Predictions of a model fitted to DFT for possibly hypothetical materials.

We ran ML-HSE06 + SOC on the junction between In0.3125Al0.375Ga0.3125As0.25Sb0.75 and In0.1875Al0.8125As0.5625Sb0.4375 grown on InP(001) (remark: this method failed a lab check) and found that its ΔEv (In0.3125Al0.375Ga0.3125As0.25Sb0.75 relative to In0.1875Al0.8125As0.5625Sb0.4375) is 0.58 eV. When the junction between Mg0.25Zn0.75Se and In0.0625Al0.5Ga0.4375As grown on GaAs(001) is calculated with ML-HSE06 + SOC (remark: this method failed a lab check), the ΔEv (Zn0.75Mg0.25Se relative to In0.0625Al0.5Ga0.4375As) is -0.91 eV. When the junction between Ga0.875In0.125As and MgTe0.0625Se0.9375 grown on GaAs0.625Sb0.375(110) is calculated with ML-HSE06 + SOC (remark: this method failed a lab check), the ΔEv (In0.125Ga0.875As relative to MgSe0.9375Te0.0625) is 1.56 eV. We ran ML-HSE06 + SOC on the junction between GaAs and AlP0.75As0.25 grown on GaAs0.75Sb0.25(001) (remark: this method failed a lab check) and found that its ΔEv (GaAs relative to AlAs0.25P0.75) is 0.76 eV. We ran ML-HSE06 + SOC on the junction between AlSb0.8125P0.1875 and Ga0.875In0.125Sb grown on In0.375Al0.625As(001) (remark: this method failed a lab check) and found that its ΔEv (AlP0.1875Sb0.8125 relative to In0.125Ga0.875Sb) is -0.71 eV. We ran ML-HSE06 + SOC on the junction between Ga0.25Al0.75Sb and Al0.125Ga0.875As0.0625Sb0.9375 grown on AlAs(001) (remark: this method failed a lab check) and found that its ΔEv (Al0.75Ga0.25Sb relative to Al0.125Ga0.875As0.0625Sb0.9375) is -0.23 eV. We ran ML-HSE06 + SOC on InAs/In0.0625Ga0.9375Sb on AlSb(110) (remark: this method failed a lab check) and found that its ΔEv (InAs relative to In0.0625Ga0.9375Sb) is -0.57 eV. We ran ML-HSE06 + SOC on Al0.75Ga0.25As0.625Sb0.375/In0.625Ga0.375As0.5P0.5 on InP(001) (remark: this method failed a lab check) and found that its ΔEv (Al0.75Ga0.25As0.625Sb0.375 relative to In0.625Ga0.375As0.5P0.5) is 0.18 eV.